Values estimated by a neural network for materials that may not exist (not calculations):

- ZnAs(010) [Pbca]/InSb(110) [F$\bar{4}$3m]: ML-r2SCAN+rVV10 (remark: this method failed a lab check) work of separation per unit area 0.6 J m⁻²
- amorphous SiO$_{2}$–HfO$_{2}$ dielectric stack incorporating a layer of Dy–W–O with cation fractions of 50% Dy and 50% W: ML-DFT-r2SCAN (remark: a learned potential made the glass; this method failed a lab check; the HfO2 is largely crystalline) V$_{th}$ shift -0.21 V